Neural-network predictions for materials that may not exist (not simulated directly).

We ran ML-r2SCAN on the (151) surface of La3AgZn (Cmcm) and found that its E_surf is 0.83 J/m^2.
When Cr on Ga's site in GaAlF6 (R-3) is calculated with ML-r2SCAN with HSE06 band edges (remark: further charges may be stable), the (+/0) CTL above the VBM is 2.81 eV.